Calculated results with some random noise added

SiC in F-43m, migration of interstitial Ga, 3C, charge +3; approximate r2SCAN; energy barrier for diffusion (excluding formation) (in all three dimensions) 2.34 eV
Al2O3 in R-3c, In interstitial, q = +1, corundum; approximate r2SCAN; migration barrier (along [0 0 1]) 1.32 eV